Estimates, from a fitted model

# ML-estimated Debye temperature [kelvin]; ML-estimated shear modulus [GPa]; ML-estimated thermal conductivity k [W/(cm K)]
MgPd6Sn6: 247, 39, 0.208
Ho5Ga2Si0.2Ge0.8: 248, 41, 0.0128
CsZn2: 127, 7.2, 0.097
CuLiPO4: 519, 45, 0.0380
Sr2Mn2CuP2O2: 314, 52, 0.0251
BW3: 426, 170, 0.300
WZr2Si2: 449, 110, 0.159
Al5SmSeSO7: 476, 49, 0.0353